Within ML-r²SCAN+rVV10, Si/Ge-doped HfO₂ glass (11 cation % Si and 7 cation % Ge) (remark: a learned potential made the glass) is found to have a density of 8.33 g/cm³.
Within ML-r²SCAN+rVV10, non-crystalline zirconium titanium hafnium oxide (Ti/(Zr+Ti+Hf) = 0.26, Hf/(Zr+Ti+Hf) = 0.09) (remark: a learned potential made the glass) is found to have a density of 5.53 g/cm³.